Estimated by a model fitted to DFT

| crystal | theory | remark | work of separation [J/m²] |
|---|---|---|---|
| BiOBr (001) on top of K$_{3}$OI (100) | estimated r²SCAN+rVV10 | - | 0.48 |
| Im-3m Ta(110) on P-1 HfZrO4(001) [baddeleyite (001)] | estimated r²SCAN+rVV10 | this method failed a lab check: work of separation | 2.57 |